Machine-learning estimates, not calculations

When Im-3m Nb (110) with a Fm-3m NbN (100) overlayer is calculated with ML-estimated r²SCAN+rVV10, the W_sep is 3.34 J/m2. When I4/m Ta4N5(001) on Pm-3m Ti3InN(100) is calculated with ML-estimated r²SCAN+rVV10, the W_sep is 4.06 J/m2.